AlGd2SbO7 (Imma, no. 74), (123) surface plane, from the bulk band edges; ML-r2SCAN meta-GGA; ionization potential: 6.48 eV
PtZn8Te7 (P21, no. 4); ML-HSE06 hybrid DFT; estimated band gap: 1.28 eV
NiInV2O5 (C2/c, no. 15); ML-r²SCAN+U; formation energy: -1.98 eV/atom
ruthenium aluminide (110)/MnP-structured nickel monosilicide (011); ML-r²SCAN+rVV10 (remark: this method failed a lab check); work of separation: 3.64 J/m²
NdY3O6 (R-3, no. 148), Nd and Y on each other's sites, charge: 0; ML-r2SCAN meta-GGA; energy to exchange two nearby atoms: 0.07 eV
ScZn3N3 (R-3, no. 148), interstitial Sc diffusion, ion charge: 2, path: the easiest; ML-HSE06 on a learned potential's paths; migration barrier: 1.74 eV
iridium(001)/silicon nitride (10−10) (β-silicon nitride type); ML-r²SCAN+rVV10 (remark: this method failed a lab check); work of separation: 3.17 J/m²
Al5W (P6322, no. 182); ML-PBEsol + spin-orbit coupling; resistivity at 300 K: 11.8 μΩ cm
Ga2MnZnO6 (R3, no. 146); ML-r²SCAN+U; hole mass: 3.5 m_e
Nb5Ge5Se3O2 (P31m, no. 157); ML-r2SCAN meta-GGA; shear modulus: 48.4 GPa
nickel(111)/ThH2-structured diplatinum silicide (112); ML-r²SCAN+rVV10 (remark: this method failed a lab check); work of separation: 3.64 J/m²
R-3m Ba3Nb2O8(0001) on I-42d CuInSe2(101); ML-r²SCAN+rVV10 with HSE06 band edges; valence offset (film less substrate): -1.54 eV
SnAu2Cs2 (I-42d, no. 122), temperature: 300; ML-r2SCAN meta-GGA; mean lattice thermal conductivity with one isotope of each element at 300 K by the Boltzmann equation in r2SCAN: 0.249 W/(m K)
LaScO3/CaSnO3 on LaGaO3(001); an ML model of a dielectric-dependent hybrid + spin-orbit coupling (remark: this method failed a lab check); electron barrier from the first layer into the second: -1.94 eV
HfPu3Sr4O12 (R-3m, no. 166), calculated at 300 K; ML-r²SCAN+U; isotopically pure lattice thermal conductivity: 3.4 W/(m K)
Sr2ZrO4 (P42/ncm); ML-TASK; estimated band gap: 5.23 eV
FeB-type ZrGe, (001) surface plane; an ML model of the study of adsorption in HSE06 (starting from r²SCAN's structures); adsorption energy of COOH by HSE06: -1.37 eV
H-terminated diamond(110) with a titanium hydride overlayer; ML-r²SCAN with HSE06 band edges (remark: this method failed a lab check); electron barrier: 4.91 eV
CuAu(101)/ThH2-structured diplatinum silicide (101); ML-r²SCAN+rVV10 (remark: this method failed a lab check); work of separation: 2.47 J/m²
SnSm2S5 (Pbam, no. 55), interstitial S diffusion, path: the easiest; ML-r²SCAN+rVV10 on a learned potential's paths; migration barrier: 0.45 eV
Mg–W metallic glass (56 at.% Mg and 44 at.% W); ML-r2SCAN meta-GGA (remark: a learned potential made the glass; the modulus is about 15% above a fully relaxed glass's); Young's modulus: 82 GPa
In0.125Ga0.875N/In0.3125Al0.1875Ga0.5N on AlN(0001); ML-HSE06 + spin-orbit coupling (remark: this method failed a lab check); electron barrier from the first layer into the second: -0.28 eV
Cr2CdO4 (R3m, no. 160); ML-r²SCAN and HSE06; electronic permittivity: 4.62
Pd4BaGe2 (P42/mnm, no. 136), (111) surface plane; ML-r2SCAN meta-GGA; surface energy: 0.92 J/m2
Ca3SrSi4 (Pmm2, no. 25), (112) surface plane; ML-r2SCAN meta-GGA; work function: 3.24 eV
MgLuLiN2 (P3m1, no. 156); ML-r2SCAN meta-GGA; shear modulus: 110 GPa
amorphous silicon aluminum lanthanum oxide (Al/(Si+Al+La) = 0.21, La/(Si+Al+La) = 0.2); ML-r2SCAN meta-GGA (remark: a learned potential made the glass); static dielectric constant: 8.2
Tl2ZrO3 (P21), (001) surface; ML-r²SCAN+rVV10; surface energy: 0.30 J/m2
Rb2AgAsS4 (Fddd), (001) surface, from the bulk band edges; ML-r²SCAN+rVV10; ionization potential: 4.75 eV
TaMoZr (P3m1, no. 156), (01-13) surface plane; ML-r2SCAN meta-GGA; surface energy: 2.29 J/m2
platinum(001)/fluorite-structured cobalt disilicide (111); ML-r²SCAN+rVV10 (remark: this method failed a lab check); work of separation: 4.64 J/m²
Zn2TiHf2Sr2O10 (P-1, no. 2), calculated at 300 K; ML-r2SCAN meta-GGA; isotopically pure lattice thermal conductivity: 3.07 W/(m K)